Approximate values from a learned model.

We ran ML-r2SCAN+rVV10 on a (101)-oriented surface of Ga2HgS2 (Cmce) and found that its ionization potential is 5.72 eV.

We ran ML-r2SCAN+rVV10 on Ba3H2Mg2O6 (P41) and found that its predicted band gap is 4.10 eV.

We ran an ML model of the study of a defect (r2SCAN, against HSE06's band edges) on the H interstitial (H_i) in Fr2LiS4V (Fddd) (remark: further charges may be stable) and found that its defect's formation energy in mid-gap, under the growth that favours it is 1.22 eV.

When Cu2La3NiTi3 (P-1) is calculated with ML-r2SCAN, the bulk modulus is 63 GPa.

When the monoclinic ScAl3N4(010) [wurtzite (11-20)]/cubic CuCl(110) heterojunction is calculated with ML-r2SCAN+rVV10 with HSE06 band edges, the valence offset (film less substrate) is -1.42 eV.

When BaF6In2 (Fdd2) is calculated with ML-r2SCAN, the electron effective mass is 0.89 m_e.

We ran ML-r2SCAN on Fe18C5 (P312) and found that its predicted band gap is 0.00 eV.

When CrFeTi4V15 (P42/mnm) is calculated with ML-r2SCAN, the plasma frequency is 2.53 eV.

We ran ML-r2SCAN on Ga3Pt2Y (C2/m) and found that its formation energy is -0.91 eV/atom.

We ran ML-r2SCAN+rVV10 on Ge17S2 (R-3m) and found that its predicted band gap is 0.22 eV.

We ran ML-r2SCAN on a (001)-oriented surface of ILaTe (Pmmn) and found that its ionization potential is 6.25 eV.

When Si23.6Al10Ti2.1O59.8N4.5 glass is calculated with ML-r2SCAN (remark: a learned potential made the glass), the formation energy is -2.81 eV/atom.

We ran ML-r2SCAN on AsS36Ti19 (P-3m1) and found that its predicted band gap is 0.00 eV.

We ran ML-r2SCAN on GePd2Sr2 (Fdd2) and found that its plasma frequency is 1.12 eV.

When the α-Ga2O3(0001)–BeCo interface is calculated with ML-r2SCAN with HSE06 band edges (remark: this method failed a lab check), the electron barrier is 0.08 eV.

When an amorphous SiO2–HfO2 dielectric stack whose Ra–Nb–O interlayer contains 10.9×10¹⁴ cations per square centimetre (50% Ra and 50% Nb) is calculated with ML-r2SCAN (remark: a learned potential made the glass; this method failed a lab check; the HfO2 is largely crystalline), the threshold shift is -0.769 V.

We ran ML-HSE06 on a native In interstitial (In_i) in ordered In0.75Al0.25P (P-43m) (remark: further charges may be stable) and found that its transition level above valence band (0/-1) is 2.05 eV.

We ran ML-r2SCAN on Pt4Sc7Se2Te2Y7 (P-6m2) and found that its shear modulus is 33.3 GPa.

When the Ge(100)–Nb3Os interface is calculated with ML-r2SCAN, the interface energy is 0.79 J/m².

We ran ML-r2SCAN+rVV10 with HSE06 band edges on the Mo(110)–LaPO4(010) interface and found that its electron barrier is 3.05 eV.

We ran ML-r2SCAN on Zr7Sn16TcO48 (P-31m) and found that its electron effective mass is 3.1 m_e.

We ran ML-evGW0 on Cl7Cs3Mg2 (I4/mmm) and found that its predicted band gap is 8.23 eV.

We ran ML-r2SCAN+rVV10 on monolayer ZrNCl on Hf(0001) and found that its unrelaxed work of separation is 1.07 J/m².

When the Ca(001)–tungsten carbide-type TaN(10−10) interface is calculated with ML-r2SCAN+rVV10 (remark: this method failed a lab check), the work of separation is 1.87 J/m².